According to ML-DFT (r2SCAN), Nd$_2$OsZnC (P4/mmm) has a maximum plasma frequency of 4.00 eV.